# Neural-network predictions

a-Al35.8Zr3.5O60.7
functional: ML-r2SCAN with HSE06's shift
remark: a learned potential made the glass; this method failed a lab check
predicted Tauc-plot optical bandgap: 5.67 eV

Hf3In electrode on a-HfO2
functional: ML-r²SCAN
remark: a learned potential made the glass; this method failed a lab check
EWF: 3.51 eV

CdHgSeTe (space group R3m), point defect Li_Hg, in the growth limit that most favours this defect
functional: ML-r2SCAN+rVV10 with HSE06 band edges
remark: further charges may be stable
defect formation enthalpy with the Fermi energy at midgap: 0.31 eV

SnGe2Si (space group I-42d), (101) surface, from the bulk band edges
functional: ML-HSE06
ionization potential: 4.52 eV

(102)-oriented MnNi surface (space group P4/nmm)
functional: ML-r²SCAN
work function: 4.55 eV

glassy strontium silicon oxynitride (Sr0.83Si0.17O0.94N0.153)
functional: ML-r²SCAN
remark: a learned potential made the glass
form. energy: -2.58 eV/atom

rhodium metal (Rh), isolated Si impurity
functional: ML-r²SCAN
dissolution energy from the elemental solute: -1.57 eV

YbZnGe2P2 (space group R-3)
functional: ML-r2SCAN+rVV10
compression modulus: 67 GPa

Dy2OsB6 (space group Pbam)
functional: ML-r²SCAN
heat of formation: -0.74 eV/atom

C2/m ZnV2O6(001) on I4/mcm BaTe2(100)
functional: ML-r2SCAN+rVV10 with HSE06 band edges
barrier height for holes going from ZnV2O6 to BaTe2: -3.15 eV

glassy Se0.39Sb0.29Ga0.16S0.16
functional: an ML model of a learned potential
ρ_mass: 4.91 g/cm³

AlSb (001) with a Ba overlayer
functional: ML-r²SCAN
interfacial energy: -2.27 J/m^2

Cu6HfS8W (space group R3m)
functional: ML-r²SCAN
remark: without LO-TO splitting
maximum zone-center phonon frequency (no LO-TO splitting): 448 1/cm

(010)-oriented As2S2Te surface (space group Cc), from the bulk band edges
functional: ML-HSE06
ionization potential: 5.66 eV

BaTiO3–KxAg1−xTaO3 (x = 0.5) heterointerface (substrate: PbTiO3(001))
functional: an ML model of a dielectric-dependent hybrid with spin–orbit coupling
remark: this method failed a lab check
barrier height for electrons going from BaTiO3 to K0.5Ag0.5TaO3: 0.25 eV

LiMnO4Ru (space group P3_121)
functional: ML-r2SCAN+U
shear modulus of elasticity: 64 GPa

glassy Ba0.67Hf0.23Bi0.1O1.28
functional: ML-r2SCAN with HSE06's shift
remark: a learned potential made the glass; this method failed a lab check
predicted Tauc-plot optical bandgap: 3.75 eV

largely disordered Sr electrode on a-Al2O3
functional: ML-r²SCAN
remark: a learned potential made the glass; this method failed a lab check
EWF: 3.17 eV

AsGeMgP (space group I2_12_12_1)
functional: ML-r2SCAN and r2SCAN+rVV10
ε(0): 11.2

H32C31N4O5 (space group R-3c), temperature: 300
functional: ML-r2SCAN+rVV10
isotopically pure average lattice thermal conductivity at room temperature (r2SCAN, BTE): 1.36 W/mK

glassy Si0.56Y0.21Sr0.18B0.05O1.69
functional: ML-r2SCAN+rVV10
remark: a learned potential made the glass
mass density ρm: 3.42 g/cm³

As4GdPa (space group P6/mmm)
functional: ML-r²SCAN
resistivity ρ at 300 K: 37.7 uOhm cm

tungsten (W), isolated Cr impurity
functional: ML-r²SCAN
dissolution energy from the elemental solute: 0.36 eV

CsKS (space group Pnma), point defect Cl_S
functional: ML-HSE06
remark: further charges may be stable
(+1/0) charge transition level above the VBM: 3.37 eV

Mn2S10Ta5 (space group C222_1)
functional: ML-HSE06
predicted energy band gap: 0.00 eV

NaCaBiS4 (space group Pnma), (112) surface
functional: ML-r²SCAN
ionization potential: 5.27 eV

HfTe2/BiOBr monolayer
functional: ML-r2SCAN+rVV10
unrelaxed interfacial cleavage energy: 0.20 J/m^2

AgInSe4Zn2 (space group I-42m), point defect Zn_In
functional: ML-r2SCAN with HSE06 band edges
remark: further charges may be stable
acceptor ionization energy (0/-1): 0.09 eV

Al0.1875Ga0.8125As0.75P0.25–InxGa1−xAs (x = 0.625) heterointerface (substrate: GaSb(110))
functional: ML-HSE06 with spin–orbit coupling
remark: this method failed a lab check
barrier height for electrons going from Al0.1875Ga0.8125As0.75P0.25 to In0.625Ga0.375As: -0.26 eV

glassy Mg0.56W0.44O1.88
functional: ML-r2SCAN with HSE06's shift
remark: a learned potential made the glass; this method failed a lab check
predicted Tauc-plot optical bandgap: 4.44 eV

La6MgSi2 (space group P-62m)
functional: ML-r²SCAN
resistivity ρ at 300 K: 219 uOhm cm

H8N2OSeSn6 (space group P2_1/c)
functional: ML-r2SCAN+rVV10
heat of formation: -0.36 eV/atom